Surrogate-model predictions for known or invented materials.

## CaLaPbVO6 (space group Pc)
ML-r²SCAN results
elastic shear modulus: 49 GPa

## YZr3Rh3PtSb4(12-32) (space group R3m)
ML-r²SCAN results
IP: 3.9 eV

## Zn(0001) on Mo-ended Mo3Si(001) (A15 structure)
ML-r2SCAN+rVV10 results
remark: this method failed a lab check
reversible work per unit area to separate the interface into two free surfaces: 2.7 J m⁻²

## AlGaSb (93.75% Al)/MgSeTe (12.5% Te) heterostructure on a (001) InP substrate
ML-HSE06+SOC results
remark: this method failed a lab check
band offset VBM(Al0.9375Ga0.0625Sb) − VBM(MgSe0.875Te0.125): 2.0 eV

## MgMo3S4 (space group P-1), In-on-S substitution
ML-r2SCAN with HSE06 band edges results
remark: further charges may be stable
(+/0) charge transition level above the VBM: 0.9 eV

## SrSnO3/BiLuO3 heterostructure on a (001) KNbO3 substrate
an ML model of a dielectric-dependent hybrid+SOC results
remark: this method failed a lab check
band offset CBM(BiLuO3) − CBM(SrSnO3): 1.0 eV

## yttrium sesquioxide (space group C2/m), Cs-on-Y substitution, in the growth that favours it most
ML-r2SCAN with HSE06 band edges results
remark: further charges may be stable
E_form (E_F at midgap): 2.4 eV

## Pm-3m RuAl(110) on Pm-3m BaSnO3(110)
ML-r2SCAN+rVV10 with HSE06 band edges results
remark: this method failed a lab check
n-type SBH: -0.5 eV

## Mg3Hf4Si8 (space group Cm)
ML-r²SCAN results
elastic shear modulus: 65 GPa

## Tm4Sn3O12 (space group R-3)
ML-r²SCAN results
bulk modulus: 187 GPa

## a-HfNbSiOx (Hf:Nb:Si = 68:18:14)
ML-r²SCAN results
remark: a learned potential made the glass
static dielectric constant: 17

## La6AuZn5 (space group Cmmm)
ML-r²SCAN results
elastic shear modulus: 24 GPa

## a-GaTaOx (Ga:Ta = 54:46)
ML-HSE06 results
remark: a learned potential made the glass
estimated energy gap including band tails: 4.7 eV

## face-centered cubic Ag(110) on a cubic LaP(100) substrate
ML-r2SCAN+rVV10 with HSE06 band edges results
remark: this method failed a lab check
n-type SBH: -0.4 eV

## film of FeNi3 on BAs(001)
ML-r2SCAN with HSE06 band edges results
remark: this method failed a lab check
n-type SBH: 1.4 eV

## a-Hf-P-O-N (cation ratio Hf:P = 73:27, N/(N+O) = 0.37)
ML-r2SCAN with HSE06's shift results
remark: a learned potential made the glass; this method failed a lab check
estimated Tauc gap: 3.8 eV